Learned estimates of DFT results for real and hypothetical materials (not first-principles results):

With ML-r2SCAN+rVV10, we obtain for Ce4ZnSb2Te in P2/m a SOC-corrected formation energy of -1.15 eV per atom. Calculations on Os(0001) in contact with LiCl(110) with ML-r2SCAN+rVV10 (remark: this method failed a lab check) yield a Wad (capped at 2γ_metal) of 0.65 J/m^2. With ML-r2SCAN, we obtain for BeAl2SnN4 in Pmn21 a second-order elastic constant C66 of 113.1 GPa. With ML-HSE06 + SOC, we obtain for the MgZnO (37.5% Mg)/In0.125Al0.25Ga0.625N heterojunction grown on ZnO(0001) a predicted band gap Eg of Mg0.375Zn0.625O of 3.42 eV. Calculations on Tl2HgSiS4 in Fddd with ML-r2SCAN+rVV10 shifted to the HSE06 gap yield an α_direct at λ = 589 nm of 0.0 per μm. Calculations on K2BaTeO5 in Immm with ML-r2SCAN shifted to the HSE06 gap yield an energy at which direct absorption first reaches 1 per micrometre of 4.68 eV. Calculations on NiGaFeS4 in Imma with ML-r2SCAN yield a net magnetization of 0.005 T. With ML-r2SCAN+rVV10, we obtain for SrBiAs in P3m1 a Young's modulus (Y) of 54 GPa. With ML-r2SCAN+rVV10, we obtain for hexagonal V2AlC(0001) on orthorhombic Mg2SiO4(100) an interface dipole of 2.89 eV. Calculations on Ba5Ga2Si7 in C2/m with ML-r2SCAN yield a lowest Drude plasma frequency of 1.28 eV. With ML-r2SCAN+U, we obtain for Co3(P2O7)2 in P-1 a universal anisotropy index A^U of 2.09. Calculations on Sc2SnO4 in C2/m with ML-r2SCAN+rVV10 shifted to the HSE06 gap yield a birefringence Δn at long wavelengths of 0.165.